Output of a DFT surrogate.

V6MoH4C4O16 [P-1, No. 2] by ML-r2SCAN+rVV10 shifted to the HSE06 gap => birefringence at a wavelength of 589 nm 0.70
Fe1 O8 V2 Y1 [P-1, No. 2] by ML-r2SCAN+U shifted to the HSE06 gap => birefringence at a wavelength of 589 nm 0.124
Ge1 O2 Sr1 [C2/m, No. 12] by ML-r2SCAN+rVV10 shifted to the HSE06 gap => birefringence at a wavelength of 589 nm 0.32
C6H8BN3O2 [C2, No. 5] by ML-r2SCAN+rVV10 shifted to the HSE06 gap => birefringence at a wavelength of 589 nm 0.36